Estimates for ideal, clean interfaces

With ML-estimated r2SCAN+rVV10, we obtain for a monoclinic TaSb2(001)/tetragonal BaWO4(101) stack (remark: this method failed a lab check: work of separation) a separation work of 1.45 J m-2.

With ML-estimated r2SCAN+rVV10, we obtain for a monoclinic TaAs2(10-1)/hexagonal WSe2(0001) stack (remark: this method failed a lab check: work of separation) a separation work of 0.3 J m-2.

With ML-estimated r2SCAN+rVV10, we obtain for a cubic MgAg(111)/bct In(101) stack a separation work of 1.58 J m-2.

Calculations on a cubic Laves phase YPt2(110)/hexagonal Zr(0001) stack with ML-estimated r2SCAN+rVV10 yield a separation work of 4.15 J m-2.

With ML-estimated r2SCAN+rVV10, we obtain for a face-centered cubic Pb(100)/tetragonal Fe2B(001) stack a separation work of 2.3 J m-2.

Calculations on a FeB-type ZrGe(010)/D03 Fe3Si(111) stack with ML-estimated r2SCAN+rVV10 yield a separation work of 3.64 J m-2.

Calculations on Zn(0001)/B-type pentoxide-type Nb2O5(110) with ML-estimated r2SCAN+rVV10 (remark: this method failed a lab check: a work of adhesion's change between two substrates) yield an ideal work of separation (W_sep) of 0.68 J m-2.

With ML-estimated r2SCAN+rVV10, we obtain for a cubic Laves phase YPt2(111)/B2 TmTl(111) stack a separation work of 3.43 J m-2.

With ML-estimated r2SCAN+rVV10, we obtain for V(110) on HfSiO4(100) (zircon structure) (remark: this method failed a lab check: a work of adhesion's change between two substrates) an ideal work of separation (W_sep) of 1.68 J m-2.

Calculations on a cubic LaSn3(100)/tetragonal Y2BiO2(001) stack with ML-estimated r2SCAN+rVV10 yield a separation work of 2.22 J m-2.

Calculations on a cubic RbAu(110)/tetragonal AgGaSe2(110) stack with ML-estimated r2SCAN+rVV10 yield a separation work of 0.78 J m-2.

Calculations on a cubic HoTl(110)/cubic SrTiO3(110) stack with ML-estimated r2SCAN+rVV10 (remark: this method failed a lab check: work of separation) yield a separation work of 2.22 J m-2.

With ML-estimated r2SCAN+rVV10, we obtain for an α-W(110)/fluorite-type PtIn2(111) stack a separation work of 2.7 J m-2.

Calculations on Fd-3m LaMg2(111) on R-3c PrAlO3(0001) with ML-estimated r2SCAN+rVV10 (remark: this method failed a lab check: work of separation) yield a separation work of 1.41 J m-2.

With ML-estimated r2SCAN+rVV10, we obtain for a hexagonal MgB2(0001)/trigonal SrMg2N2(0001) stack (remark: this method failed a lab check: work of separation) a separation work of 2.81 J m-2.

Calculations on an orthorhombic CuSe2(010)/orthorhombic Cu2SnTe3(010) stack with ML-estimated r2SCAN+rVV10 yield a separation work of 0.28 J m-2.

Calculations on a monoclinic Pd5B2(100)/rhombohedral Ga2O3(01-12) stack with ML-estimated r2SCAN+rVV10 (remark: this method failed a lab check: work of separation) yield a separation work of 1.79 J m-2.

Calculations on a CrSi2-type TaGe2(0001)/cubic InAs(111)A stack with ML-estimated r2SCAN+rVV10 (remark: this method failed a lab check: work of separation) yield a separation work of 1.46 J m-2.

Calculations on a tetragonal Mo3B2(110)/trigonal CaMg2Bi2(0001) stack with ML-estimated r2SCAN+rVV10 (remark: this method failed a lab check: work of separation) yield a separation work of 1.98 J m-2.

With ML-estimated r2SCAN+rVV10, we obtain for I4/mcm Ta2Si(101) on P63/mmc Pt2Si3(0001) a separation work of 3.59 J m-2.

With ML-estimated r2SCAN+rVV10, we obtain for Fd-3m YPt2(110) on P63/mmc Ti3AlC2(0001) a separation work of 4.3 J m-2.

With ML-estimated r2SCAN+rVV10, we obtain for P63/mcm Zr5Si3(10-10) on Fd-3m LaRu2(100) a separation work of 3.51 J m-2.

Calculations on a β-Co(100)/orthorhombic AlInN2(100) [wurtzite (11-20)] stack with ML-estimated r2SCAN+rVV10 (remark: this method failed a lab check: work of separation) yield a separation work of 2.35 J m-2.

Calculations on an orthorhombic HfTe5(010)/cubic GaAs(111)B stack with ML-estimated r2SCAN+rVV10 (remark: this method failed a lab check: work of separation) yield a separation work of 0.38 J m-2.

Calculations on an orthorhombic MoP2(010)/hexagonal AlN(11-20) stack with ML-estimated r2SCAN+rVV10 (remark: this method failed a lab check: work of separation) yield a separation work of 1.19 J m-2.

Calculations on an orthorhombic BaCl2(001)/rhombohedral NaInSe2(01-12) stack with ML-estimated r2SCAN+rVV10 yield a separation work of 0.37 J m-2.

Calculations on a cubic Co2MnSi(111)/tetragonal SnO2(100) stack with ML-estimated r2SCAN+rVV10 (remark: this method failed a lab check: work of separation) yield a separation work of 2.29 J m-2.

With ML-estimated r2SCAN+rVV10, we obtain for a face-centered cubic Au(110)/palmierite-type Sr3V2O8(01-15) stack (remark: this method failed a lab check: work of separation) a separation work of 0.76 J m-2.

Calculations on a hexagonal MoS2(0001)/rhombohedral TlBiTe2(01-12) stack with ML-estimated r2SCAN+rVV10 yield a separation work of 0.23 J m-2.

Calculations on Cu(001)/anti-CdI2-type Ta2C(01−12) with ML-estimated r2SCAN+rVV10 (remark: this method has passed no lab check, and failed one on pairs that react) yield an ideal work of separation (W_sep) of 3.5 J m-2.

Calculations on a rutile-type IrO2(101)/orthorhombic Ca2Sn(100) stack with ML-estimated r2SCAN+rVV10 (remark: this method failed a lab check: work of separation) yield a separation work of 2.36 J m-2.

Calculations on Co(0001) on VC(110) (rock salt structure) with ML-estimated r2SCAN+rVV10 (remark: this method has passed no lab check, and failed one on pairs that react) yield an ideal work of separation (W_sep) of 4.72 J m-2.